{"formula": "InPt2Ru", "sg": "I4/mmm, #139", "xc": "ML-r2SCAN meta-GGA", "spin polarization P of the electric current [%]": 29}